TiCo4B (P6/mmm)
functional: ML-DFT-r2SCAN
phonon-limited resistivity at 300 K: 45 μΩ cm

Mg₃SrSiSb₄ (#88), Va_Sb⁰ defect, Sb-rich
functional: ML-DFT-r2SCAN
formation energy: 2.0 eV

amorphous scandium zirconium magnesium hafnium oxynitride (Sc₀.₃₆Zr₀.₃₁Mg₀.₂₇Hf₀.₀₆O₁.₂₈₇N₀.₁₇₅)
functional: ML-r2SCAN with HSE06's shift
remark: a learned potential made the glass; this method failed a lab check
predicted Tauc gap: 4.1 eV

HfSeS (#11), carriers: electrons
functional: ML-HSE06 with spin-orbit coupling where it matters, over all directions
electron effective mass: 0.6 electron masses

Al₂Ag₂TeS₃ (#5), Va_Te defect
functional: ML-r2SCAN with HSE06 band edges
remark: further charges may be stable
transition level above valence band (0/-1): 1.9 eV

(100) Rb₂SI₆ surface (#128), from the bulk band edges
functional: ML-r2SCAN+rVV10
ionization energy: 6.1 eV

CdSb-type ZnAs (010) on top of c-BN (110)
functional: ML-r2SCAN+rVV10 with HSE06 band edges
valence offset (film less substrate): 2.5 eV

ruthenium in nickel at 550 K
functional: ML-DFT-r2SCAN
free energy of segregation to grain boundaries: -0.2 eV

Rb2Ba2US6 (C2/m), (22-1) surface, from the bulk band edges
functional: ML-DFT-HSE06
ionization energy: 5.3 eV

La₀.₅Y₀.₅Sc₀.₂₅In₀.₇₅O₃/PbHf₀.₅Zr₀.₅O₃ heterojunction on Ca₀.₅Pb₀.₅HfO₃(001)
functional: an ML model of a dielectric-dependent hybrid + SOC
remark: this method failed a lab check
hole barrier from the first layer into the second: -0.7 eV

Y7ScTi8N16 (P-1)
functional: ML-DFT-r2SCAN
shear modulus: 159 GPa

Sr7Mg2Mn2Cu8O20 (P-1)
functional: ML-r2SCAN and HSE06
static dielectric constant: 13